# Learned estimates of DFT results for materials that may not exist (not simulated directly)

## Si (I41/amd), dilute Mn solute
ML-r²SCAN results
solution enthalpy referenced to the pure solute element: 0.35 eV

## In0.6875Ga0.3125As0.8125P0.1875/Al0.125Ga0.875As0.25Sb0.75 on GaAs(001)
ML-HSE06+SOC results
remark: this method failed a lab check
VBM of the first layer relative to the second layer: -0.71 eV

## LiEu2IrO6(001) slab (P21/c, No. 14)
ML-r²SCAN results
adsorption energy E_ads of H at the r2SCAN level: -1.29 eV

## GeSc4Se7(10-14) slab (P-3m1, No. 164), from the bulk band edges
ML-r²SCAN+rVV10 results
IP: 5.24 eV

## tin(II) iodide(001) slab (C2/m, No. 12), from the bulk band edges
ML-HSE results
IP: 5.80 eV

## R-3m Sr3P2O8(0001) on Pm-3m ScF3(110)
ML-r²SCAN+rVV10 results
remark: this method failed a lab check
interface separation energy: 0.41 J/m2

## Mo2Se3 (P21/m, No. 11)
ML-HSE results
estimated energy band gap: 0.00 eV

## Cs3YBiSb (Pbcm, No. 57)
ML-r²SCAN results
modulus of rigidity: 5.8 GPa